Q: What does ML-RPBE give for LaFe2Si2(001) surface in I4/mmm?
A: The ΔE_H (RPBE) is -0.16 eV.

Q: What does ML-DFT (r2SCAN) give for the (001) surface of Hf4BCS2 in P2/m?
A: The DFT-r2SCAN H2O adsorption energy is -1.15 eV.